Estimates only: a machine-learned model predicted what each named method would give, and no value below is a calculation or measurement. Some random noise has been added.

For an interface holding Cl at an areal density of 10.7 nm^-2 between RuAl(110) and rhenium diboride-type ReB2(11-20) (remark: not checked against measurements), the impurity-modified work of separation expected from ML-predicted r2SCAN is 0.9 J/m2.
If you need the relaxed film-substrate work of separation for the Nb(110)-on-PtCoO2(01-12) (delafossite structure) interface carrying N at a coverage of 0.56 ML (remark: this method has passed no lab check, and failed one on pairs that react), ML-predicted r2SCAN+rVV10 gives 3.0 J/m².
Within the ML-predicted HSE06 approximation, the defect-defect binding energy for the Pd interstitial paired with Ba occupying one Sr site at nearest-neighbour distance in tetragonal SrTiO3 (remark: all defects neutral) takes the value 0.6 eV.
Entry for the Mg_Si substitutional defect at the interface between Hf2Ga (relaxed from COD 1524524) and SiGe(001) (remark: an idealized interface): ML-predicted r2SCAN interfacial segregation energy = -2.56 eV.
Using ML-predicted r2SCAN+rVV10, we find that the relaxed adhesion energy (work per area to split the interface, minimized over which surface keeps the impurity) for CuPd(110) bonded to α-cristobalite-type SiO2(111) with an amount of H equivalent to 1/4 ML in between (remark: this method failed a lab check: a work of adhesion's change between two substrates) is 0.9 J/m².
According to ML-predicted HSE06, the association energy (energy released on pairing, with all species neutral) for Br substituting for Si next to substitutional Li on the Ge site in SiGe equals 3.1 eV.
The ML-predicted r2SCAN+rVV10 result for the relaxed separation work of the CoAl(110)-on-B-ended aluminium diboride-type ScB2(0001) interface carrying N at 1/3 monolayer coverage (remark: this method has passed no lab check, and failed one on pairs that react) is 2.2 J/m².
The table lists the ML-predicted r2SCAN dopant segregation energy for one As atom in place of a host Si atom at the interface of Si(110) with an overlayer of Na (bcc) (remark: an idealized interface) as -1.64 eV.
Note that the ML-predicted r2SCAN segregation energy (dopant energy at the best interface site minus that inside the semiconductor) for one S atom in place of a host Si atom in the interfacial region of amorphous Hf0.9Si0.1O1.45N0.36/SiGe(001) (remark: an idealized interface; a learned potential made the glass) is -1.7 eV.
[ML-predicted HSE06] The attachment energy (one extra neutral interstitial joining a neutral cluster, positive if bound) for the complex formed when the S_i defect joins a vacancy whose nearest neighbours include two Sn in germanium is 2.77 eV.
